Rough figures, taken from calculations and perturbed at random

monoclinic HfO2, complex of Sn replacing a Hf atom and Sn substituting for Hf
functional: approximate HSE06
+1/0 ionization level above the VBM: -0.18 eV

monoclinic ZrO2, Mg atom occupying a Zr site paired with a N atom occupying an O site
functional: approximate HSE06
remark: Mg_Zr–N_O(+5) has rearranged away from the named sites; Mg_Zr–N_O(+5) may not be converged
thermodynamic charge transition level (+5/+3) from the valence band: 1.12 eV

silicon, complex of In on the Si sublattice and a single Co interstitial at nearest-neighbour separation
functional: approximate HSE06
remark: at or just beyond a band edge in HSE06
position of the +1/0 level above the VBM: 0.29 eV

α-Al2O3, Cl_O-Ge_Al complex
functional: approximate HSE06
+2/0 level, VBM-referenced: 4.76 eV